These calculated values have been blurred a little, so none is exact

Q: What does approximate HSE06 give for interstitial F in the first coordination shell of the Nb_Hf substitutional defect in monoclinic HfO2 (remark: Nb_Hf–F_i can rearrange into a lower defect; F_i can rearrange into a lower defect)?
A: The binding energy (positive if they attract) (Nb_Hf(-1) + F_i(-1) → Nb_Hf–F_i(-2)) is 0.37 eV.